Estimates for ideal, clean interfaces

When a cubic Ni(111)/tetragonal BaHfN₂(001) stack is calculated with ML-estimated r²SCAN+rVV10 (remark: this method failed a lab check: work of separation), the work of separation is 1.08 J/m².
We ran ML-estimated r²SCAN+rVV10 on a tetragonal Pt₂Si(100)/cubic ScRh₃(100) stack and found that its work of separation is 3.78 J/m².
We ran ML-estimated r²SCAN+rVV10 on a TiSi₂(010) [Cmcm]/cubic V₃Sb(100) stack and found that its work of separation is 4.27 J/m².
We ran ML-estimated r²SCAN+rVV10 on a cubic LuIr₂(100)/cubic Rb₂SnCl₆(100) stack (remark: this method failed a lab check: work of separation) and found that its work of separation is 0.56 J/m².
We ran ML-estimated r²SCAN+rVV10 on a trigonal HfSe₂(0001)/cubic PbS(111) stack and found that its work of separation is 0.26 J/m².
When Fd-3m ZnGa2O4(100) on P42/ncm AuBr(001) is calculated with ML-estimated r²SCAN+rVV10, the work of separation is 0.35 J/m².
We ran ML-estimated r²SCAN+rVV10 on a cubic VN(100)/cubic GaSb(100) stack (remark: this method failed a lab check: work of separation) and found that its work of separation is 0.78 J/m².
When a cubic Na(111)/cubic Cu(111) stack is calculated with ML-estimated r²SCAN+rVV10, the work of separation is 1.29 J/m².
When an orthorhombic Ti₆Ge₅(110)/hexagonal TaSi₂(101̄1) stack is calculated with ML-estimated r²SCAN+rVV10, the work of separation is 3.36 J/m².
When Pmmn RuB2(100) on Pmmn Ag3Sn(021) is calculated with ML-estimated r²SCAN+rVV10, the work of separation is 2.41 J/m².
When an orthorhombic ZrSi₂(010)/tetragonal RuIn₃(001) stack is calculated with ML-estimated r²SCAN+rVV10 (remark: this method failed a lab check: work of separation), the work of separation is 2.6 J/m².
When a cubic Th(110)/cubic NiO(100) stack is calculated with ML-estimated r²SCAN+rVV10 (remark: this method failed a lab check: work of separation), the work of separation is 1.12 J/m².